Output of a DFT surrogate (not calculations)

Task: estimate the ML-r²SCAN+rVV10 with HSE06 band edges result for Fm-3m GeTe(110) on Fm-3m ZrO2(111).
Answer: VBM of GeTe relative to ZrO₂ 3.77 eV

Q: What does ML-r²SCAN+rVV10 with HSE06 band edges give for R-3m KYS2(0001) on Fd-3m Ge(100)?
A: The VBM of KYS₂ relative to Ge is -0.70 eV.

Q: What does ML-r²SCAN+rVV10 with HSE06 band edges give for triclinic HfZrO₄(001) [baddeleyite (001)] covered by cubic CuCl(110)?
A: The VBM of CuCl relative to HfZrO₄ is 2.63 eV.

Q: What does ML-r²SCAN+rVV10 with HSE06 band edges give for orthorhombic GeAsSe(001) covered by tetragonal AgIn₅Se₈(001), lattice match 2?
A: The VBM of AgIn₅Se₈ relative to GeAsSe is 0.25 eV.

Q: What does ML-r²SCAN+rVV10 with HSE06 band edges give for Pnma YF3(010) on R-3c NaNO3(10-11)?
A: The VBM of YF₃ relative to NaNO₃ is -2.41 eV.

Q: What does ML-r²SCAN+rVV10 with HSE06 band edges give for rock-salt MgO(100) covered by tetragonal Sr₄As₂O(001)?
A: The VBM of Sr₄As₂O relative to MgO is 2.85 eV.

Task: estimate the ML-r²SCAN+rVV10 with HSE06 band edges result for monoclinic Ta₂O₅(100) covered by cubic C(111), lattice match 3.
Answer: VBM of C relative to Ta₂O₅ 1.99 eV

Task: estimate the ML-r²SCAN+rVV10 with HSE06 band edges result for Fm-3m RbI(110) on F-43m ZnSe(110).
Answer: VBM of RbI relative to ZnSe -0.91 eV

Q: What does ML-r²SCAN+rVV10 with HSE06 band edges give for orthorhombic K₂S₃(100) covered by tetragonal PrSF(001) (remark: 4f levels left out)?
A: The VBM of PrSF relative to K₂S₃ is -0.90 eV.

Task: estimate the ML-r²SCAN+rVV10 with HSE06 band edges result for rhombohedral InGaZnO₄(11-20) covered by tetragonal FeGa₃(111).
Answer: VBM of FeGa₃ relative to InGaZnO₄ 2.29 eV

Task: estimate the ML-r²SCAN+rVV10 with HSE06 band edges result for P42/mnm FeF2(101) on R-3 BaSnF6(11-20).
Answer: VBM of FeF₂ relative to BaSnF₆ 5.21 eV

Task: estimate the ML-r²SCAN+rVV10 with HSE06 band edges result for cubic CsBr(110) covered by rhombohedral Bi₂Te₂S(0001).
Answer: VBM of Bi₂Te₂S relative to CsBr 1.04 eV

Task: estimate the ML-r²SCAN+rVV10 with HSE06 band edges result for P-3m1 Rb2PtC2(10-10) on Fm-3m SrTe(100).
Answer: VBM of Rb₂PtC₂ relative to SrTe 2.19 eV

Q: What does ML-r²SCAN+rVV10 with HSE06 band edges give for R-3 CaPdF6(01-12) on Pmn21 Cu2HgSiSe4(110)?
A: The VBM of CaPdF₆ relative to Cu₂HgSiSe₄ is -3.31 eV.

Q: What does ML-r²SCAN+rVV10 with HSE06 band edges give for rhombohedral LaAlO₃(10-11) covered by cubic BaSnO₃(110), lattice match 2?
A: The VBM of BaSnO₃ relative to LaAlO₃ is -0.09 eV.

Task: estimate the ML-r²SCAN+rVV10 with HSE06 band edges result for cubic CsF(100) covered by cubic Ca₃BiN(110), lattice match 2.
Answer: VBM of Ca₃BiN relative to CsF 6.49 eV